Estimates from a network trained on simulations for possibly hypothetical materials

ML-r²SCAN run on LaMnAl2 (Cmcm, no. 63) finished: real part of the dielectric constant at a wavelength of 633 nm = -0.5
ML-r²SCAN run on CrRh9Pt2 (P4/mmm, no. 123) finished: real part of the dielectric constant at a wavelength of 633 nm = -29.2
ML-r²SCAN run on CeCu2Be2 (I4/mmm, no. 139) finished: real part of the dielectric constant at a wavelength of 633 nm = -10.0
ML-r²SCAN run on Zn7Ga3Cu3Ag3 (Fmmm, no. 69) finished: real part of the dielectric constant at a wavelength of 633 nm = -23.5
ML-r²SCAN run on MgHfRh2 (P4/mmm, no. 123) finished: real part of the dielectric constant at a wavelength of 633 nm = -3.6
ML-r²SCAN run on CaLaB12 (Fm-3m, no. 225) finished: real part of the dielectric constant at a wavelength of 633 nm = 5.8
ML-r²SCAN run on Nb3GaB8 (P6/mmm, no. 191) finished: real part of the dielectric constant at a wavelength of 633 nm = -6.5
ML-r²SCAN run on Sc4CdC2Sb (P-6m2) finished: real part of the dielectric constant at a wavelength of 633 nm = -0.4